Estimated by a model fitted to DFT

ML-predicted HSE06 gives interstitial Co next to interstitial Li in diamond cubic Si (Fd-3m) (remark: shallow levels aren't counted) a transition level above valence band (+1/0) of 1 eV. ML-predicted HSE06 gives an Al_Si-F_Si pair in 4H-SiC a binding energy (positive if they attract) (between neutral defects) of 2.69 eV. estimated HSE06 predicts that a Mn_Zr-C_i pair in HfZrO4 (Pc) (atomically ordered alloy) (remark: shallow levels aren't counted) has a transition level above valence band (-2/-3) of 4.14 eV. surrogate HSE06 predicts that K on Ti's site next to Na on Sr's site in antiferrodistortive SrTiO3 (remark: shallow levels aren't counted) has a transition level above valence band (-2/-4) of 1.64 eV. surrogate r²SCAN predicts that interstitial Zr diffusion in BAs (F-43m) (zinc-blende, 1+ charge state) has a migration barrier of 2.87 eV. estimated HSE06 gives a Sn_Zn-Zn_i pair in wurtzite ZnO a binding energy (positive if they attract) (Sn_Zn(+2) + Zn_i(+2) → Sn_Zn–Zn_i(+4)) of -1.9 eV. surrogate r²SCAN gives interstitial Ta diffusion in WS2 (P63/mmc) (bulk 2H, 2+ charge state) a migration barrier of 1.48 eV. ML-estimated HSE06 gives a C_Al-Fe_Al pair in corundum (Al2O3) a binding energy (positive if they attract) (C_Al(-1) + Fe_Al(-1) → C_Al–Fe_Al(-2)) of 0.97 eV. ML-predicted HSE06 gives a P_Si-Li_i pair in α-quartz SiO2 (remark: shallow levels aren't counted) a transition level below conduction band (0/-2) of 0.19 eV. ML-predicted HSE06 predicts that Na on Ga's site next to S on As's site in zinc-blende GaAs (F-43m) has a binding energy (positive if they attract) (Fermi level at the valence band's top) of 0.92 eV. surrogate HSE06 predicts that Ga on S's site next to Nb on Mo's site in 2H-MoS2 (P63/mmc) has a binding energy (positive if they attract) (Ga_S(-1) + Nb_Mo(-1) → Ga_S–Nb_Mo(-2)) of -0.73 eV. estimated HSE06 gives a Ti_Ge-Cr_i pair in tetragonal GeO2 (remark: shallow levels aren't counted) a transition level above valence band (+1/0) of 3.28 eV. estimated HSE06 gives a N_O-V_O pair in monoclinic HfO2 (P21/c) (remark: shallow levels aren't counted) a transition level above valence band (0/-1) of 4.38 eV. ML-estimated r²SCAN gives interstitial Fe diffusion in TiO2 (I41/amd) (anatase, 2+ charge state) a migration barrier of 0.83 eV. ML-predicted HSE06 predicts that an In_Ga-Mn_i pair in monoclinic Ga2O3 has a binding energy (positive if they attract) (Fermi level at the host's own trapped hole's level) of -0.09 eV. ML-predicted HSE06 gives a Mn_Zr-Na_Zr pair in monoclinic ZrO2 a binding energy (positive if they attract) (Mn_Zr(0) + Na_Zr(-3) → Mn_Zr–Na_Zr(-3)) of 0.37 eV. ML-estimated HSE06 predicts that interstitial vanadium diffusion in CaF2 (Fm-3m) (fluorite-type, 1+ charge state) has a migration barrier of 1.67 eV. ML-HSE06 gives an As_In-Ca_In pair in zinc blende InP a binding energy (positive if they attract) (between neutral defects) of 1.39 eV. estimated r²SCAN predicts that Sb migration by the interstitial mechanism in ZrSiO4 (I41/amd) (zircon-type, charge +5) has a migration barrier of 1.83 eV. surrogate HSE06 gives an Al_Ga-Ti_Ga pair in wurtzite GaN a binding energy (positive if they attract) (between neutral defects) of 0.01 eV. estimated HSE06 predicts that a Ga_Al-Mn_Al pair in wurtzite AlN (remark: shallow levels aren't counted) has a transition level above valence band (+1/0) of 1.33 eV. ML-HSE06 predicts that Al on C's site next to Ti on C's site in C (Fd-3m) (remark: shallow levels aren't counted) has a transition level above valence band (0/-1) of 3.81 eV. estimated HSE06 predicts that a P_Si-Na_i pair in beta-Si3N4 (P63/m) (remark: shallow levels aren't counted) has a transition level above valence band (0/-2) of 4.37 eV. ML-HSE06 gives a F_S-H_i pair in sphalerite (ZnS) a binding energy (positive if they attract) (F_S(+1) + H_i(-1) → F_S–H_i(0)) of 1.81 eV.